All values below are estimates from a machine-learned model of what the named method would give, not calculations or measurements. Some random noise has been added.

This section concerns Ru(0001)/HfO2(001) (baddeleyite structure) with 2.5 B atoms per square nanometre between film and substrate (remark: not checked against measurements), whose work of separation (relaxed separated slabs minus the joined interface, per unit area, with the impurity on its preferred side) in ML-predicted r2SCAN is 1.34 J/m2.
Density functional theory with ML-predicted HSE06 puts the neutral-pair binding energy for HfSiO4 containing a single Bi atom replacing O and the O monovacancy as nearest neighbours at 3.88 eV.
In the case of a single Cr interstitial at the Er5Si3 (Mn5Si3 type)/Si(001) interface (remark: an idealized interface), the bulk-to-interface transfer energy (dopant energy at the best interface site minus that in the semiconductor) from ML-predicted r2SCAN is about -1.6 eV.
In the ML-predicted HSE06 description of an interstitial Ru atom and one Sc atom in an interstitial position in adjacent positions in the rhombohedral LaAlO3 lattice, the binding energy (drop in energy from two distant neutral defects to one neutral pair) is 1.59 eV.
Estimated pair stabilization energy (energy saved by combining two neutral defects into a neutral complex) for substitutional P on the S site paired with Re at a site normally held by Mo at nearest-neighbour distance in MoS2 (P63/mmc) (ML-predicted HSE06): about 0.8 eV.
The value we adopt for the ML-predicted r2SCAN relaxed separation work of fluorite-type CaF2(111) coated with Mg(0001), with B impurities at 1.3e15 cm⁻² at the boundary (remark: not checked against measurements) is 0.5 J/m2.
The ML-predicted r2SCAN+rVV10 value of the relaxed separation energy per unit area for an overlayer of Ni(111) on baddeleyite-type ZrO2(001) with 7.5 H atoms per square nanometre at the buried interface (remark: this method failed a lab check: a work of adhesion's change between two substrates) is about 1.1 J/m2.
The ML-predicted HSE06 result for the pair dissociation energy (energy needed to split the neutral pair into isolated neutral defects) of ZrSiO4 (I41/amd) with one vanadium atom in an interstitial position sitting right next to interstitial Sc is about -0.06 eV.
The short answer is that the ML-predicted r2SCAN segregation energy per dopant atom for substitutional As on the Si site sitting between the CuGa2 (relaxed from COD 1524302) film and the Si(111) surface (remark: an idealized interface) is -1.1 eV.
In ML-predicted r2SCAN, the interface segregation energy (lowest-energy interface site minus semiconductor bulk site) associated with interstitial F at the buried interface of amorphous Al2Ti2O7-covered Si(001) (remark: an idealized interface; a learned potential made the glass) is -1.42 eV.
With exchange and correlation described by ML-predicted r2SCAN, the work of separation after relaxation for a layer of RuAl(110) on a substrate of Y-ended YB2(11-21) (aluminium diboride structure) with 2.8 S atoms per square nanometre sandwiched between them (remark: not checked against measurements) is 1.41 J/m2.
For Mg at a site normally held by Ge located at the Ge(111)/Ni2Si boundary (remark: an idealized interface), the segregation energy expected from ML-predicted r2SCAN is -2.1 eV.
